The (103) surface of Hf3ScNi36Ge12Ir12 (space group I4/mmm) was studied in an ML model of the study of adsorption in HSE06+D4 (starting from r²SCAN's structures), where its ΔE_ads of H (HSE06-D4) equals -1.11 eV. Within an ML model of the study of adsorption in HSE06 (starting from r²SCAN's structures), a (001) slab of KIrTeSiAs (space group Imm2) is found to have a ΔE_ads(CH3) at the HSE06 level of 1.09 eV. Within an ML model of the study of adsorption in HSE06+D4 (starting from r²SCAN's structures), a (001) slab of Pd2Ga5 (space group C2/c) is found to have a ΔE_ads of H (HSE06-D4) of 0.01 eV. Within an ML model of the study of adsorption in HSE06+D4 (starting from r²SCAN's structures), a (10-10) slab of SnPt (space group P-6m2) is found to have a ΔE_ads of H (HSE06-D4) of -0.36 eV.